compound; symmetry; method; result
Ru2Si (100)/Ge (110) interface; -; ML-r²SCAN+rVV10; shortest interatomic distance across the interface 2.4 Å
Sb3O4F; P2_1/c; ML-r²SCAN+SOC; valence-band spin splitting 0.0 meV